Neural-network predictions for materials that may not exist (not first-principles results):

Within ML-r²SCAN, the neutral Zn vacancy in ZnPd$_{3}$ (#139) (in the zinc-rich limit) is found to have a defect formation enthalpy ΔH$_{f}$ of 2.51 eV.
Within ML-HSE06, the neutral O vacancy in TlTaO$_{4}$ (#13) (in the oxygen-rich limit) is found to have a defect formation enthalpy ΔH$_{f}$ of 2.48 eV.
The neutral N vacancy in Hf$_{2}$KN$_{3}$ (#12) (in the nitrogen-rich limit) was studied in ML-r²SCAN, where its defect formation enthalpy ΔH$_{f}$ equals 3.79 eV.
Within ML-r²SCAN+rVV10, the neutral O vacancy in HBrO$_{3}$ (#19) (in the oxygen-rich limit) is found to have a defect formation enthalpy ΔH$_{f}$ of 0.74 eV.
Within ML-r²SCAN+rVV10, a neutral O vacancy in FeZrSbO6 (P312) (O-rich) is found to have a defect formation enthalpy ΔH$_{f}$ of 3.92 eV.
The neutral O vacancy in Bi$_{3}$Mn$_{2}$Sb$_{3}$O$_{14}$ (#166) (in the oxygen-rich limit) was studied in ML-r²SCAN+U, where its defect formation enthalpy ΔH$_{f}$ equals 2.89 eV.
A neutral Ag vacancy in LaAgSi (P63/mmc) (Ag-rich) was studied in ML-r²SCAN, where its defect formation enthalpy ΔH$_{f}$ equals 0.94 eV.
Within ML-r²SCAN+rVV10, the neutral Bi vacancy in CaBi$_{2}$ZrS$_{6}$ (#5) (in the bismuth-rich limit) is found to have a defect formation enthalpy ΔH$_{f}$ of 3.47 eV.
Within ML-r²SCAN, the neutral Cd vacancy in Cu$_{2}$CdTiS$_{4}$ (#7) (in the cadmium-rich limit) is found to have a defect formation enthalpy ΔH$_{f}$ of 2.35 eV.
Within ML-r²SCAN, the neutral N vacancy in MnPaNSe$_{2}$ (#129) (in the nitrogen-rich limit) is found to have a defect formation enthalpy ΔH$_{f}$ of 3.13 eV.
Within ML-r²SCAN, a neutral Zn vacancy in Zn2GeP4 (Pnma) (Zn-rich) is found to have a defect formation enthalpy ΔH$_{f}$ of 2.08 eV.
A neutral Se vacancy in CuZn2GaSe4 (P21) (Se-rich) was studied in ML-r²SCAN+rVV10, where its defect formation enthalpy ΔH$_{f}$ equals 3.19 eV.